Estimates, from a fitted model

For each compound: ML-estimated enthalpy of formation from the elements [eV/atom]; ML-estimated room-temperature thermal conductivity [W/(m K)]; ML-estimated Debye temperature θ_D [K]; ML-estimated bulk modulus K [GPa]; ML-estimated average volume per atom [Å³]
P0.81S0.1Se1.9: -0.09, 1.75, 160, 13.9, 27.3
Pt3Sn4: -0.54, 28.2, 220, 124, 20.7